ML-HSE06 + spin-orbit coupling predicts that InGaAs (In content 56.25%)/In₀.₉₃₇₅Ga₀.₀₆₂₅As₀.₁₈₇₅P₀.₈₁₂₅, pseudomorphic on InAs₀.₈₇₅P₀.₁₂₅(001) (remark: this method failed a lab check) has a barrier height for holes going from In₀.₅₆₂₅Ga₀.₄₃₇₅As to In₀.₉₃₇₅Ga₀.₀₆₂₅As₀.₁₈₇₅P₀.₈₁₂₅ of 0.3 eV.
ML-r2SCAN with HSE06 band edges predicts that β-Ga₂O₃(2̄01) contacted by MoRh₃ (remark: this method failed a lab check) has a Schottky barrier to the conduction band of 0.7 eV.
ML-r2SCAN predicts that PdSn₁₈Ag₄Al₆Ca₃ in Amm2 has an enthalpy of formation of -0.1 eV per atom.
ML-r2SCAN+rVV10 gives a-Si-P-O-N (cation ratio Si:P = 94:6, N/(N+O) = 0.65) (remark: a learned potential made the glass) a gravimetric density of 2.9 g/cm³.